These calculated values have been blurred a little, so none is exact

approximate HSE06 gives a single W atom replacing Hf next to S substituting for O in baddeleyite-type HfO2 (remark: a level of S_O–W_Hf may be missing) a 0/-1 level relative to the VBM of 4.11 eV.